Values estimated by a neural network (not calculations).

Formula & Space group & Case & Method & Remark & Result \\
\hline
monolayer SnSe2 on RhTe2 & - & - & ML-r2SCAN+rVV10 & - & unrelaxed work of separation W_sep 0.3 J m⁻² \\
La7AuSe4S9 & #1 & (001) surface plane & ML-r2SCAN+D4 & - & valence band maximum below the vacuum level 5.5 eV \\
RhSbSe & #198 & selenium-site nitrogen (N_Se), growth conditions giving the lowest defect formation energy & ML-r2SCAN with HSE06 band edges & further charges may be stable & ΔH_f (E_F = E_VBM + E_g/2) 3.8 eV \\
Sn10H14MnN8O2 & #149 & - & ML-r2SCAN+rVV10 & without LO-TO splitting & highest optical phonon frequency at Γ 3335 cm-1 \\
BaSrV4Se2O16 & #82 & - & ML-r2SCAN+U & - & electron band mass 9 mₑ \\
TlAgSc2Se4 & R-3m & (01-15) surface & ML-r2SCAN+rVV10 & - & surface energy per unit area 0.5 J m⁻² \\
V2Al3C & #194 & - & ML-r²SCAN & - & average linear thermal expansivity at room temperature 9 10⁻⁶/K \\
Ga0.125In0.875P/AlSb0.75As0.25 heterostructure, pseudomorphic on Al0.0625Ga0.9375Sb(001) & - & - & ML-HSE06+SOC & this method failed a lab check & valence band offset E_v(In0.875Ga0.125P) − E_v(AlAs0.25Sb0.75) -0.3 eV \\
amorphous Ta2O5-GeO2 (molar ratio 57.5:42.5) & - & - & ML-r2SCAN with HSE06's shift & a learned potential made the glass; this method failed a lab check & estimated optical band gap E_g from the Tauc plot 4.8 eV \\
MnFeAl2 & #129 & - & ML-r²SCAN & - & free-carrier plasma frequency 3.5 eV \\
sulvanite-type copper tantalum telluride & - & tantalum-site molybdenum (Mo_Ta) & ML-HSE & further charges may be stable & (+1/0) level relative to the valence band maximum 0.8 eV \\
BaSrAg2Sb2 & #164 & (10-12) surface plane & ML-r2SCAN+rVV10 & - & E_vac − E_F 3.3 eV \\
Hf2NbC3 & #186 & (10-10) surface plane & ML-RPBE & - & DFT (RPBE) adsorption energy for O* -1.2 eV \\
Sr3CdTa2O9 & P-3m1 & (01-12) surface, from the bulk band edges & ML-HSE & - & valence band maximum below the vacuum level 6.7 eV \\
Ni3CoTe8 & #148 & - & ML-r²SCAN & - & free-carrier plasma frequency 3.0 eV \\
Sr(001) on K-ended KMgF3(001) (cubic perovskite structure) & - & - & ML-r2SCAN+rVV10 & this method failed a lab check & work of separation 0.3 J m⁻² \\